{"compound": "KTa0.75Nb0.25O3/NaSbO3 on SrTiO3(001)", "method": "an ML model of a dielectric-dependent hybrid + spin-orbit coupling", "remark": "this method failed a lab check", "barrier height for holes going from KTa0.75Nb0.25O3 to NaSbO3 [eV]": 0.60}
{"compound": "β-Al0.25Ga1.75O3/β-Al0.5In0.5GaO3 on β-Al0.5Ga1.5O3(001)", "method": "an ML model of a dielectric-dependent hybrid + spin-orbit coupling", "remark": "this method failed a lab check", "barrier height for holes going from β-Al0.25Ga1.75O3 to β-Al0.5In0.5GaO3 [eV]": -0.28}
{"compound": "β-Al1.5In0.25Ga0.25O3/β-Al1.25Ga0.75O3 on β-Al0.5Ga1.5O3(−201)", "method": "an ML model of a dielectric-dependent hybrid + spin-orbit coupling", "remark": "this method failed a lab check", "barrier height for holes going from β-Al1.5In0.25Ga0.25O3 to β-Al1.25Ga0.75O3 [eV]": 0.16}
{"compound": "interface of β-Ga0.5Al1.5O3 with β-Al0.75In0.5Ga0.75O3 on β-Al0.75In0.25GaO3(010)", "method": "an ML model of a dielectric-dependent hybrid + spin-orbit coupling", "remark": "this method failed a lab check", "barrier height for holes going from β-Al1.5Ga0.5O3 to β-Al0.75In0.5Ga0.75O3 [eV]": -0.19}
{"compound": "β-Al0.25In0.5Ga1.25O3/β-In0.25Ga1.75O3 on β-Al0.75In0.5Ga0.75O3(001)", "method": "an ML model of a dielectric-dependent hybrid + spin-orbit coupling", "remark": "this method failed a lab check", "barrier height for holes going from β-Al0.25In0.5Ga1.25O3 to β-In0.25Ga1.75O3 [eV]": 0.13}
{"compound": "BaZr0.25Ge0.75O3/LaScO3 on AgTaO3(001)", "method": "an ML model of a dielectric-dependent hybrid + spin-orbit coupling", "remark": "this method failed a lab check", "barrier height for holes going from BaZr0.25Ge0.75O3 to LaScO3 [eV]": -0.23}
{"compound": "interface of PbHf0.5Zr0.5O3 with BaTiO3 on Ba0.5Pb0.5Zr0.5Sn0.5O3(001)", "method": "an ML model of a dielectric-dependent hybrid + spin-orbit coupling", "remark": "this method failed a lab check", "barrier height for holes going from PbZr0.5Hf0.5O3 to BaTiO3 [eV]": 0.38}
{"compound": "β-Al1.25In0.25Ga0.5O3/β-Al1.5Ga0.5O3 on β-Ga2O3(010)", "method": "an ML model of a dielectric-dependent hybrid + spin-orbit coupling", "remark": "this method failed a lab check", "barrier height for holes going from β-Al1.25In0.25Ga0.5O3 to β-Al1.5Ga0.5O3 [eV]": -0.02}
{"compound": "β-In0.25Ga1.75O3/β-Al0.75Ga1.25O3 on β-Al1.5In0.25Ga0.25O3(001)", "method": "an ML model of a dielectric-dependent hybrid + spin-orbit coupling", "remark": "this method failed a lab check", "barrier height for holes going from β-In0.25Ga1.75O3 to β-Al0.75Ga1.25O3 [eV]": 0.11}
{"compound": "interface of β-Ga1.5In0.5O3 with β-AlGaO3 on β-Ga2O3(001)", "method": "an ML model of a dielectric-dependent hybrid + spin-orbit coupling", "remark": "this method failed a lab check", "barrier height for holes going from β-In0.5Ga1.5O3 to β-AlGaO3 [eV]": 0.24}
{"compound": "PbHfO3/KTaO3 on LaScO3(001)", "method": "an ML model of a dielectric-dependent hybrid + spin-orbit coupling", "remark": "this method failed a lab check", "barrier height for holes going from PbHfO3 to KTaO3 [eV]": 0.81}
{"compound": "PbHfO3/LaAl0.5Y0.5O3 on KNbO3(001)", "method": "an ML model of a dielectric-dependent hybrid + spin-orbit coupling", "remark": "this method failed a lab check", "barrier height for holes going from PbHfO3 to LaAl0.5Y0.5O3 [eV]": 0.76}
{"compound": "interface of β-Ga2O3 with β-Ga0.5Al1.5O3 on β-Al0.5In0.25Ga1.25O3(−201)", "method": "an ML model of a dielectric-dependent hybrid + spin-orbit coupling", "remark": "this method failed a lab check", "barrier height for holes going from β-Ga2O3 to β-Al1.5Ga0.5O3 [eV]": 0.36}
{"compound": "interface of β-In0.5Al1.5O3 with β-AlGaO3 on β-Al0.5In0.25Ga1.25O3(−201)", "method": "an ML model of a dielectric-dependent hybrid + spin-orbit coupling", "remark": "this method failed a lab check", "barrier height for holes going from β-Al1.5In0.5O3 to β-AlGaO3 [eV]": 0.08}
{"compound": "PbSnO3/AgNbO3 on PrScO3(001)", "method": "an ML model of a dielectric-dependent hybrid + spin-orbit coupling", "remark": "this method failed a lab check", "barrier height for holes going from PbSnO3 to AgNbO3 [eV]": -0.26}
{"compound": "interface of PbSnO3 with Bi0.5La0.5ScO3 on Ba0.5Ca0.5Sn0.75Ti0.25O3(001)", "method": "an ML model of a dielectric-dependent hybrid + spin-orbit coupling", "remark": "this method failed a lab check", "barrier height for holes going from PbSnO3 to La0.5Bi0.5ScO3 [eV]": -0.27}